Machine-learning estimates, not calculations

Q: What does ML-predicted r²SCAN+rVV10 give for W2C(010) on MoSi2(110)?
A: The work of separation is 4.6 J/m².

Task: estimate the ML-predicted r²SCAN+rVV10 result for BaPdS2(010) on KAs(010).
Answer: work of separation 0.4 J/m²

Q: What does ML-predicted r²SCAN+rVV10 give for Ni3Si(100) on NiSi(001)?
A: The work of separation is 4.6 J/m².

Task: estimate the ML-predicted r²SCAN+rVV10 result for IrO2(101) on Ti3AlN(110).
Answer: work of separation 6 J/m²

Q: What does ML-predicted r²SCAN+rVV10 give for Ru5Si3(110) on YGa2(10-11)?
A: The work of separation is 3.5 J/m².

Task: estimate the ML-predicted r²SCAN+rVV10 result for NiTe2(0001) on Ca2AsI(0001) (remark: this method failed a lab check: work of separation).
Answer: work of separation 0.2 J/m²

Task: estimate the ML-predicted r²SCAN+rVV10 result for Co2FeAl(100) on InGaAs2(100) [zincblende (110)] (remark: this method failed a lab check: work of separation).
Answer: work of separation 2.6 J/m²

Task: estimate the ML-predicted r²SCAN+rVV10 result for Cu(100) on PbS(111) (remark: this method failed a lab check: work of separation).
Answer: work of separation 0.8 J/m²